Rough figures, taken from calculations and perturbed at random.

Based on approximate dielectric-dependent hybrid+SOC, the CBO (NaNbO₃ relative to Ba₀.₅Ca₀.₅GeO₃) for the junction between Ba₀.₅Ca₀.₅GeO₃ and NaNbO₃, (001) orientation, at the in-plane lattice constant of Ba₀.₅Ca₀.₅GeO₃ (remark: this method failed a lab check: barrier for electrons) is estimated at about 1.1 eV.
We consider a (20-21) grain boundary in ruthenium with sulfur filling interstice 1 and oxygen replacing the host atom at the open site, for which the approximate HSE06 (Ansatz, on a learned potential's structure, coarse mesh) energy of segregation per defect is about -1.51 eV.
The approximate HSE06 (VASP, unrelaxed, k points: 2) change in electron Schottky barrier height for substitutional B on Ge site 3 (5 Ti, 1 Ge and 1 Si neighbors) in the amorphous Ti₀.₅₀(Si,Ge)0.50 contact film on Si₀.₅Ge₀.₅ (sample 13) is about -0.09 eV.
For a substitutional Sc impurity at the Zr site neighboring a substitutional Sc impurity at the Zr site in monoclinic ZrO₂ (P2₁/c), the E_bind for Sc_{Zr}⁻ + Sc_{Zr}⁻ -> (Sc_{Zr}–Sc_{Zr})²⁻ (positive if bound) at the approximate HSE06 level of theory is -0.69 eV.
Density functional theory with approximate r2SCAN+rVV10 puts the unrelaxed separation energy per unit area for monolayer WSSe (S side down) on a W(100) electrode at about 1.88 J m⁻².
For a substitutional In impurity neighboring a substitutional Au impurity in diamond cubic Si (Fd-3m), the ε(0/+) − Ev at the approximate HSE06 level of theory is 0.2 eV.
For a system consisting of a substitutional Ga impurity at the Hf site neighboring a substitutional Ga impurity at the Hf site in ordered Hf₀.₅Zr₀.₅O₂ (Pc, ordered mixed crystal) (remark: the host may rearrange around Ga_Hf–Ga_Hf(0)), the approximate HSE06 E_bind for neutral defects (positive if bound) is 1.2 eV.
Entry for monolayer ZrS₂ on a TiC(100) electrode: approximate r2SCAN+rVV10 unrelaxed separation energy per unit area = about 0.43 J m⁻².
At the approximate HSE06 level, the Ec − ε(0/+) for a substitutional Zn impurity at the Sn site in tetragonal rutile SnO₂ is 2.77 eV.
For monolayer Mo₀.₇₅W₀.₂₅S₂ stacked on monolayer WSe₂, the CBO (Mo₀.₇₅W₀.₂₅S₂ relative to WSe₂) at the approximate r2SCAN+rVV10 with HSE06 band edges level of theory is about -0.56 eV.
What does approximate HSE06 give for the Ec − ε(0/+) of C on Si's site next to N on C's site in 4H-SiC (P63mc)? about 1.8 eV.
Here the n-SBH for Pd/AlGaN₂(10-10) (remark: this method failed its lab check) is given by approximate r2SCAN with HSE06 band edges as about 2.49 eV.
The approximate r2SCAN prediction for the ΔE_seg (deepest site) of Ru with Ni in solid solution (700 K) is about -0.67 eV.
For a system consisting of Zn in place of Ge at the interface of GaAs on Ge(001) (1.55×10¹⁴ per cm²), the approximate r2SCAN ΔE vs. main interface site (Ge site, Ge interior) is 0.57 eV.
What does approximate r2SCAN+rVV10 with HSE06 band edges give for the CBO (MgGeAs₂ relative to ZrO₂) of cubic ZrO₂(111) with a chalcopyrite MgGeAs₂(100) overlayer? -0.76 eV.
For the energy change on moving the impurity from bulk silicon to the interface of Sb replacing Ge or Si at the interface between Si₀.₅Ge₀.₅ and the Si(001) substrate (areal density 0.84 × 10¹⁴ cm⁻²) (remark: the alloy is an ordered stand-in), approximate r2SCAN yields about 0.05 eV.
